However they are worded, all statements below give machine-learned estimates of the named method's results, not calculations or measurements. Some random noise has been added.

Next is the Ag(001)/SnO2(101) (rutile structure) stack with an amount of C equivalent to 3/4 ML between the layers (remark: not checked against measurements), where surrogate r2SCAN puts the relaxed work of separation at 0.3 J/m².
Note on a complex of substitutional Ag and Cd at a site normally held by Ge at nearest-neighbour separation in Ge: pair binding energy (energy of the isolated neutral defects minus that of the neutral pair) with surrogate HSE06 is 1.1 eV.
This section concerns the Pd(001)/ZnO(10-10) (wurtzite structure) boundary decorated with 3.6 atoms of Cl per square nanometre (remark: not checked against measurements), whose work of separation (relaxed separated slabs minus the joined interface, per unit area, with the impurity on its preferred side) in surrogate r2SCAN is about 0.18 J/m².
Turning to an interstitial Ag atom sitting between the RhGe (MnP type) film and the Si(001) surface (remark: an idealized interface), the surrogate r2SCAN bulk-to-interface transfer energy (dopant energy at the best interface site minus that in the semiconductor) amounts to -2.2 eV.
As for a defect pair in monolayer MoSe2 with a single Zr adatom next to a single Au atom replacing Mo, the pair binding energy (energy of the isolated neutral defects minus that of the neutral pair) with surrogate HSE06 comes out at 4.6 eV.
If surrogate r2SCAN is used for the Y/SiGe(001) interface with substitutional C on the Si site (remark: an idealized interface), the resulting segregation energy per atom (most stable interface position minus a position inside the semiconductor) is about -0.8 eV.
The dopant segregation energy obtained with surrogate r2SCAN for HfGe2 (C49) on Ge(001) with an interstitial Sc atom at the interface (remark: an idealized interface) is -2.1 eV.
